Approximate values from a learned model for materials that may not exist (not first-principles results).

When amorphous Bi80W20 oxide is calculated with ML-r2SCAN with HSE06's shift (remark: a learned potential made the glass; this method failed a lab check), the estimated Tauc gap is 3.35 eV.

When Sr4La8SiIr (space group Cmmm) is calculated with ML-r2SCAN+rVV10, the shear modulus is 12.8 GPa.

We ran ML-r2SCAN with hybrid band edges on a-HfGeO4/1L MoS2 (remark: a learned potential made the glass; this method failed a lab check) and found that its electron barrier is 1.50 eV.

When ZnNiTe8Pd5 (space group P4/mmm) is calculated with ML-r²SCAN (remark: without LO-TO splitting), the top optical phonon is 208 cm⁻¹.